TaPt7 (P-4m2) by ML-DFT (r2SCAN) -> interband ε2 (5 eV) 7.4
trigonal ReCsNaF6 (#163) by ML-DFT (r2SCAN) -> hole mass (in the ab plane) 39 m_e